Rough figures, taken from calculations and perturbed at random

Within approximate HSE, a nearest-neighbor As_Si–Ni_i pair in diamond cubic silicon in Fd-3m (remark: As_Si–Ni_i(0) is lower with its parts further apart) is found to have a trap level Et − Ev (+1/0) of 1.13 eV.
B on Si's site next to interstitial H in 4H-SiC in P63mc was studied in approximate HSE, where its E_bind (positive if bound) for B_Si^{-1} + H_i^{+1} → (B_Si-H_i)^{0} equals 2.26 eV.